| Formula | Functional | Remark | Result |
|---|---|---|---|
| Al₀.₃₁₂₅Ga₀.₆₈₇₅As₀.₁₂₅P₀.₈₇₅/InAs heterojunction on a (110) GaSb substrate | ML-HSE06 with spin–orbit coupling | this method failed a lab check | conduction band step from Al₀.₃₁₂₅Ga₀.₆₈₇₅As₀.₁₂₅P₀.₈₇₅ to InAs -0.28 eV |
| InₓAl₁₋ₓAs (x = 0.125)/ZnSe heterojunction on a (001) GaAs substrate | ML-HSE06 with spin–orbit coupling | this method failed a lab check | conduction band step from In₀.₁₂₅Al₀.₈₇₅As to ZnSe -0.15 eV |
| In₀.₁₂₅Al₀.₈₇₅As₀.₆₂₅Sb₀.₃₇₅/InAs heterojunction on a (001) GaSb substrate | ML-HSE06 with spin–orbit coupling | this method failed a lab check | conduction band step from In₀.₁₂₅Al₀.₈₇₅As₀.₆₂₅Sb₀.₃₇₅ to InAs -1.08 eV |
| AlAs/GaN heterojunction on a (110) Si₀.₈₇₅Sn₀.₁₂₅ substrate | ML-HSE06 with spin–orbit coupling | this method failed a lab check | conduction band step from AlAs to GaN -0.21 eV |
| In₀.₅Al₀.₁₈₇₅Ga₀.₃₁₂₅As/InₓGa₁₋ₓAs (x = 0.375) heterojunction on a (001) In₀.₆₈₇₅Ga₀.₃₁₂₅As substrate | ML-HSE06 with spin–orbit coupling | this method failed a lab check | conduction band step from In₀.₅Al₀.₁₈₇₅Ga₀.₃₁₂₅As to In₀.₃₇₅Ga₀.₆₂₅As -0.18 eV |
| GaSb/Al0.625Ga0.375As0.5625Sb0.4375 on In0.0625Ga0.9375Sb(001) | ML-HSE06 with spin–orbit coupling | this method failed a lab check | conduction band step from GaSb to Al₀.₆₂₅Ga₀.₃₇₅As₀.₅₆₂₅Sb₀.₄₃₇₅ 0.10 eV |
| Zn₀.₄₃₇₅Mg₀.₅₆₂₅S₀.₆₈₇₅Te₀.₃₁₂₅/Ge heterojunction on a (001) InP substrate | ML-HSE06 with spin–orbit coupling | this method failed a lab check | conduction band step from Zn₀.₄₃₇₅Mg₀.₅₆₂₅S₀.₆₈₇₅Te₀.₃₁₂₅ to Ge -0.67 eV |
| GaAs₁₋ₓSbₓ (x = 0.6875)/InAs₁₋ₓPₓ (x = 0.6875) heterojunction on a (110) GaAs₀.₁₂₅Sb₀.₈₇₅ substrate | ML-HSE06 with spin–orbit coupling | this method failed a lab check | conduction band step from GaAs₀.₃₁₂₅Sb₀.₆₈₇₅ to InAs₀.₃₁₂₅P₀.₆₈₇₅ -0.31 eV |
| In₀.₆₈₇₅Al₀.₂₅Ga₀.₀₆₂₅P/AlₓGa₁₋ₓAs (x = 0.375) heterojunction on a (110) Ge substrate | ML-HSE06 with spin–orbit coupling | this method failed a lab check | conduction band step from In₀.₆₈₇₅Al₀.₂₅Ga₀.₀₆₂₅P to Al₀.₃₇₅Ga₀.₆₂₅As 0.13 eV |
| InₓGa₁₋ₓSb (x = 0.1875)/In₀.₄₃₇₅Al₀.₁₈₇₅Ga₀.₃₇₅As₀.₉₃₇₅Sb₀.₀₆₂₅ heterojunction on a (001) In₀.₅Al₀.₅As substrate | ML-HSE06 with spin–orbit coupling | this method failed a lab check | conduction band step from In₀.₁₈₇₅Ga₀.₈₁₂₅Sb to In₀.₄₃₇₅Al₀.₁₈₇₅Ga₀.₃₇₅As₀.₉₃₇₅Sb₀.₀₆₂₅ -0.53 eV |
| InAs/In₀.₂₅Al₀.₆₂₅Ga₀.₁₂₅As heterojunction on a (001) InP substrate | ML-HSE06 with spin–orbit coupling | this method failed a lab check | conduction band step from InAs to In₀.₂₅Al₀.₆₂₅Ga₀.₁₂₅As 0.89 eV |
| In₀.₁₂₅Al₀.₈₇₅As₀.₈₁₂₅Sb₀.₁₈₇₅/InAs₁₋ₓPₓ (x = 0.5625) heterojunction on a (001) InP substrate | ML-HSE06 with spin–orbit coupling | this method failed a lab check | conduction band step from In₀.₁₂₅Al₀.₈₇₅As₀.₈₁₂₅Sb₀.₁₈₇₅ to InAs₀.₄₃₇₅P₀.₅₆₂₅ -0.73 eV |
| AlSb/AlAs0.4375P0.5625 on InAs(110) | ML-HSE06 with spin–orbit coupling | this method failed a lab check | conduction band step from AlSb to AlAs₀.₄₃₇₅P₀.₅₆₂₅ -0.79 eV |
| AlSb/GaAs₁₋ₓSbₓ (x = 0.625) heterojunction on a (110) ZnS₀.₃₁₂₅Te₀.₆₈₇₅ substrate | ML-HSE06 with spin–orbit coupling | this method failed a lab check | conduction band step from AlSb to GaAs₀.₃₇₅Sb₀.₆₂₅ -0.11 eV |
| Al0.1875Ga0.8125N/In0.1875Al0.6875Ga0.125N on GaN(10−10) | ML-HSE06 with spin–orbit coupling | this method failed a lab check | conduction band step from Al₀.₁₈₇₅Ga₀.₈₁₂₅N to In₀.₁₈₇₅Al₀.₆₈₇₅Ga₀.₁₂₅N -0.01 eV |
| In₀.₇₅Ga₀.₂₅As₀.₉₃₇₅P₀.₀₆₂₅/InₓAl₁₋ₓP (x = 0.5625) heterojunction on a (110) InAs₀.₅P₀.₅ substrate | ML-HSE06 with spin–orbit coupling | this method failed a lab check | conduction band step from In₀.₇₅Ga₀.₂₅As₀.₉₃₇₅P₀.₀₆₂₅ to In₀.₅₆₂₅Al₀.₄₃₇₅P 0.67 eV |